Formula & Symmetry & Functional & Result \\
\hline
La3Nd12ScO24 & Pbca & ML-DFT-HSE06 & ion-clamped dielectric constant 3.9 \\
Ta4AsO12 & P1, no. 1 & ML-r²SCAN+U and HSE06 & ion-clamped dielectric constant 4.6 \\
KNb2Cr7O16 & R3m & ML-HSE06, on the structure from r²SCAN+U & ion-clamped dielectric constant 4.5 \\
GaTa3N6 & Ia-3 & ML-DFT-HSE06 & ion-clamped dielectric constant 10 \\
Ba3Ra3AsBr6N & P2/m, no. 10 & ML-DFT-HSE06 & ion-clamped dielectric constant 3.9 \\
Hg2SrO3 & Fddd, no. 70 & ML-DFT-HSE06 & ion-clamped dielectric constant 4.2 \\
Sr5Al2P6 & Pbam, no. 55 & ML-DFT-r2SCAN & ion-clamped dielectric constant 7.9 \\
Sr2V2O7 & C2/m, no. 12 & ML-DFT-r2SCAN & ion-clamped dielectric constant 3.3 \\
VNbO5 & Cc, no. 9 & ML-DFT-r2SCAN & ion-clamped dielectric constant 5.0 \\
BaYZr2O5N & P1, no. 1 & ML-r²SCAN and HSE06 & ion-clamped dielectric constant 4.6 \\
CuMg3Cr8F48 & P-1, no. 2 & ML-DFT-HSE06 & ion-clamped dielectric constant 2.6 \\
Sr2SnO4 & P4122 & ML-DFT-HSE06 & ion-clamped dielectric constant 3.3 \\
NaTmGeO4 & Pnma & ML-DFT-r2SCAN & ion-clamped dielectric constant 3.1 \\
KNaSc2Sn2O8 & R3m & ML-DFT-r2SCAN & ion-clamped dielectric constant 3.4 \\
Sr3In2O6 & I4/mmm & ML-DFT-HSE06 & ion-clamped dielectric constant 3.7 \\
Mg3Sn6Te2S11 & P212121 & ML-DFT-r2SCAN & optical dielectric constant calculated with r2SCAN 8 \\